Values estimated by a neural network for possibly hypothetical materials (not simulated directly)

When TiCu$_{3}$P$_{2}$ in Pmn2$_{1}$ is calculated with ML-r2SCAN+rVV10, the σ$_{abs}$/V for a small spherical nanoparticle in water at λ = 700–1350 nm is 4.6 μm²/μm³.

We ran ML-r2SCAN+rVV10 on YScSb$_{2}$ in R$\bar{3}$m and found that its σ$_{abs}$/V for a small spherical nanoparticle in water at λ = 700–1350 nm is 4.5 μm²/μm³.